# ML-estimated atomic volume Ω of C13O12S2Zn6: 14.2 Å³

Typical ML-estimated average atomic volume of CsTmMgSe3: 30 Å^3

Recall: the ML-estimated mean atomic volume of Sc0.97Lu0.03 is 25.2 Å³.

Among its properties, CuK has an ML-estimated atomic volume Ω of 26 Å^3.